compound; symmetry; functional; ΘD [K]
Mg2Co2SiC; Immm; ML-r²SCAN; 563
Li₃La₆Zn₁₉Cu₆Ru₆; #215; ML-r²SCAN; 282
Sr3Rh4Si2; C2/m; ML-r²SCAN; 266
Mg₆In₂GaCo₃W; #2; ML-r²SCAN; 335
Rb3AgO2; Ibam; ML-r²SCAN; 192
BaSbSeS₂; #14; ML-r²SCAN; 203
ScRhPd₆; #123; ML-r²SCAN; 328
La₂Pd₄AlSn₃; #115; ML-r²SCAN; 212